Within ML-r2SCAN+U, Ba4SrZrMo2O12 in P21/c is found to have an estimated V(∂E_g^dir/∂V) of 0.98 eV.
ZrBa₂Te₄ in #11 was studied in ML-r2SCAN+rVV10, where its estimated V(∂E_g^dir/∂V) equals 2.62 eV.
cesium cadmium tribromide in #221 was studied in ML-r2SCAN+rVV10, where its estimated V(∂E_g^dir/∂V) equals -2.87 eV.
Within ML-r2SCAN+U, Cr₅Zn₅Na₄As₂O₂₂ in #5 is found to have an estimated V(∂E_g^dir/∂V) of -0.55 eV.
GdRb₆BO₉ in #189 was studied in ML-DFT (r2SCAN), where its estimated V(∂E_g^dir/∂V) equals -2.31 eV.
Ti₃Y₂O₉ in #4 was studied in ML-DFT (r2SCAN), where its estimated V(∂E_g^dir/∂V) equals -1.08 eV.
C₁₂H₈RhWN₂O₄ in #11 was studied in ML-r2SCAN+rVV10, where its estimated V(∂E_g^dir/∂V) equals 0.04 eV.
Within ML-DFT (r2SCAN), Li2Pd(OH)6 in P21/c is found to have an estimated V(∂E_g^dir/∂V) of -0.40 eV.